| Compound | Space group | Theory | Refractive index at 589 nm (across c) |
|---|---|---|---|
| rhombohedral Cu1 F6 Mo1 | No. 148 | ML-r2SCAN+U shifted to the HSE06 gap | 1.60 |